At the ML-r2SCAN with HSE06 band edges level, AuZn on GaP(001) (remark: this method failed a lab check) shows an n-type Schottky barrier of 1.43 eV.
At the ML-r2SCAN with HSE06 band edges level, the Pd3Pb/β-Ga2O3(001) contact (remark: this method failed a lab check) shows an n-type Schottky barrier of 1.17 eV.
According to ML-r2SCAN with HSE06 band edges, the barium/c-BN(001) contact (remark: this method failed a lab check) has an n-type Schottky barrier of 3.19 eV.
According to ML-r2SCAN with HSE06 band edges, the rhodium monotelluride/AlGaN2(000-1) contact (remark: this method failed a lab check) has an n-type Schottky barrier of 2.76 eV.
At the ML-r2SCAN with HSE06 band edges level, the tungsten mononitride/β-Ga2O3(001) contact (remark: this method failed a lab check) shows an n-type Schottky barrier of 0.25 eV.
At the ML-r2SCAN with HSE06 band edges level, the titanium monosilicide/aluminum nitride (0001) contact (remark: this method failed a lab check) shows an n-type Schottky barrier of 2.52 eV.
At the ML-r2SCAN with HSE06 band edges level, the TiPt3/silicon(111) contact, with Be segregation (remark: this method failed a lab check) shows an n-type Schottky barrier of 0.73 eV.
At the ML-r2SCAN with HSE06 band edges level, ScCu2Ga on Si(111), with segregated O (remark: this method failed a lab check) shows an n-type Schottky barrier of 0.26 eV.
At the ML-r2SCAN with HSE06 band edges level, the PdCu3/indium phosphide (001) contact (remark: this method failed a lab check) shows an n-type Schottky barrier of 0.38 eV.
According to ML-r2SCAN with HSE06 band edges, the Mg2Cu/InGaP2(001) contact (remark: this method failed a lab check) has an n-type Schottky barrier of 0.65 eV.
At the ML-r2SCAN with HSE06 band edges level, HfH2 on SiGe(110) (remark: this method failed a lab check) shows an n-type Schottky barrier of 0.58 eV.
At the ML-r2SCAN with HSE06 band edges level, the yttrium/O-terminated diamond(001) contact (remark: this method failed a lab check) shows an n-type Schottky barrier of 4.01 eV.
According to ML-r2SCAN with HSE06 band edges, the ErGa3/c-BN(110) contact (remark: this method failed a lab check; 4f levels left out) has an n-type Schottky barrier of 2.41 eV.
At the ML-r2SCAN with HSE06 band edges level, V on AlGaN2(000-1) (remark: this method failed a lab check) shows an n-type Schottky barrier of 1.44 eV.
According to ML-r2SCAN with HSE06 band edges, the Ti3Cu4/InGaAs2(001) contact (remark: this method failed a lab check) has an n-type Schottky barrier of -0.16 eV.
According to ML-r2SCAN with HSE06 band edges, the Nb2Se/zinc oxide (0001) contact (remark: this method failed a lab check) has an n-type Schottky barrier of -0.65 eV.
According to ML-r2SCAN with HSE06 band edges, Re2P on SiGe(001) (remark: this method failed a lab check) has an n-type Schottky barrier of 0.70 eV.
At the ML-r2SCAN with HSE06 band edges level, VPt on α-Ga2O3(0001) (remark: this method failed a lab check) shows an n-type Schottky barrier of 0.58 eV.
At the ML-r2SCAN with HSE06 band edges level, Au2Ga on AlGaN2(000-1) (remark: this method failed a lab check) shows an n-type Schottky barrier of 2.25 eV.
According to ML-r2SCAN with HSE06 band edges, the scandium monogermanide/N-terminated diamond(110) contact (remark: this method failed a lab check) has an n-type Schottky barrier of 2.70 eV.
At the ML-r2SCAN with HSE06 band edges level, the PdCoO2/O-terminated diamond(111) contact (remark: this method failed a lab check) shows an n-type Schottky barrier of 3.73 eV.
At the ML-r2SCAN with HSE06 band edges level, the TiPt3/germanium(111) contact (remark: this method failed a lab check) shows an n-type Schottky barrier of 0.68 eV.
At the ML-r2SCAN with HSE06 band edges level, PdGa5 on Ge(111) (remark: this method failed a lab check) shows an n-type Schottky barrier of 0.69 eV.
According to ML-r2SCAN with HSE06 band edges, the iron monostannide/AlGaN2(0001) contact (remark: this method failed a lab check) has an n-type Schottky barrier of 1.50 eV.
At the ML-r2SCAN with HSE06 band edges level, the TiAl2/AlGaN2(0001) contact (remark: this method failed a lab check) shows an n-type Schottky barrier of 1.24 eV.
According to ML-r2SCAN with HSE06 band edges, the niobium ditelluride/diamond(111) contact (remark: this method failed a lab check) has an n-type Schottky barrier of 3.81 eV.
According to ML-r2SCAN with HSE06 band edges, Sc3RuC4 on ZnO(10-10) (remark: this method failed a lab check) has an n-type Schottky barrier of -0.25 eV.
According to ML-r2SCAN with HSE06 band edges, the dysprosium/6H-SiC(000-1) contact (remark: this method failed a lab check; 4f levels left out) has an n-type Schottky barrier of 2.00 eV.
At the ML-r2SCAN with HSE06 band edges level, LaSi on CdS(000-1) (remark: this method failed a lab check) shows an n-type Schottky barrier of -0.03 eV.
At the ML-r2SCAN with HSE06 band edges level, the niobium trialuminide/silicon(110) contact (remark: this method failed a lab check) shows an n-type Schottky barrier of 0.43 eV.
According to ML-r2SCAN with HSE06 band edges, the lanthanum dicarbide/silicon(110) contact, with N segregation (remark: this method failed a lab check) has an n-type Schottky barrier of 0.46 eV.
According to ML-r2SCAN with HSE06 band edges, ScAl3 on AlN(000-1) (remark: this method failed a lab check) has an n-type Schottky barrier of 1.94 eV.